Machine-learning estimates, not calculations

compound & theory & remark & work of separation [J/m²] \\
\hline
Pm-3m CuAu3(100) on Cmcm NiB(111) & estimated r²SCAN+rVV10 & - & 2.9 \\
Pm-3m LaPb3(100) on P63/mmc Sr(10-10) & estimated r²SCAN+rVV10 & - & 1.4 \\
Pm-3m YZn(110) on P2/c MgWO4(110) & estimated r²SCAN+rVV10 & this method failed a lab check: work of separation & 2.2 \\
P-3m1 TiTe2(0001) on Immm Ti3B4(001) & estimated r²SCAN+rVV10 & - & 1.7 \\